Surrogate-model predictions

ML-estimated HSE06 predicts that a Cr interstitial next to interstitial Li in diamond cubic Si (remark: shallow levels aren't counted) has a transition level for +2/+1 relative to the VBM of 0.63 eV.